Surrogate-model predictions

We ran estimated HSE06 on substitutional Na on the In sublattice next to a P atom occupying an O site in crystalline InGaZnO4, with Ga and Zn ordered in rows (remark: shallow levels aren't counted) and found that its CBM-referenced depth of ε(+4/+3) is 2.17 eV.
We ran estimated HSE06 on Fe substituting for Ga next to one C atom in an interstitial position in wurtzite GaN (remark: shallow levels aren't counted) and found that its charge transition level (0/-1) below the conduction band minimum is 0.63 eV.
We ran surrogate HSE06 on Ti occupying one B site adjacent to the Cr_i defect in hexagonal BN (remark: shallow levels aren't counted) and found that its depth of the +2/+1 level below the CBM is 4.03 eV.
When Te on O's site next to Y on Zr's site in monoclinic ZrO2 (P21/c) is calculated with ML-predicted HSE06 (remark: shallow levels aren't counted), the depth of the +1/-1 level below the CBM is 3.07 eV.
We ran estimated HSE06 on the Be_Al-Si_Al complex in α-Al2O3 (remark: shallow levels aren't counted) and found that its 0/-2 level below the conduction band minimum is 0.75 eV.
When Cl on O's site next to Y on Mg's site in rock-salt MgO is calculated with ML-estimated HSE06 (remark: shallow levels aren't counted), the E_C − ε(+2/+1) is 0.74 eV.
When Mn on Ti's site next to Sb on Ti's site in anatase TiO2 (I41/amd) is calculated with surrogate HSE06 (remark: shallow levels aren't counted), the transition level below conduction band (+4/+3) is 2.87 eV.
We ran ML-estimated HSE06 on the 1NN complex of the Te_N substitutional defect with the Sc-on-Al substitution in wurtzite AlN (remark: shallow levels aren't counted) and found that its +2/+1 transition level relative to the CBM (downward) is 4.78 eV.
When one Cu atom in place of a host Ga atom adjacent to P at a site normally held by Ga in β-Ga2O3 is calculated with surrogate HSE06 (remark: shallow levels aren't counted), the CBM-referenced depth of ε(+1/0) is 2.02 eV.
When the 1NN complex of interstitial Cu with the B_Si substitutional defect in ZrSiO4 (I41/amd) is calculated with estimated HSE06 (remark: shallow levels aren't counted), the charge transition level (+1/0) below the conduction band minimum is 3.49 eV.
We ran ML-HSE06 on one Na atom in place of a host Cu atom as a nearest neighbour of substitutional F on the O site in Cu2O (Pn-3m) (remark: shallow levels aren't counted) and found that its charge transition level (+1/0) below the conduction band minimum is 1.13 eV.
When the F_P-Si_Ga pair in zinc-blende GaP is calculated with ML-HSE06 (remark: shallow levels aren't counted), the CBM-referenced depth of ε(-1/-3) is 0.07 eV.